Output of a DFT surrogate for possibly hypothetical materials:

| Compound | Symmetry | System | Functional | E_surf [J/m²] |
|---|---|---|---|---|
| chromium niobium sulfide Cr3NbS8 | R-3m, rhombohedral | (11-23) surface plane | ML-RPBE | 0.2 |
| Mg2PtZn3 | R-3m | (01-12) surface | ML-r2SCAN | 1.3 |
| KLaW2O8 (potassium lanthanum tungstate) | I-4, tetragonal | (001) surface plane | ML-r2SCAN | 0.5 |
| La3Zn8SiRu5 (112) surface | I-4m2, tetragonal | - | ML-r2SCAN | 1.3 |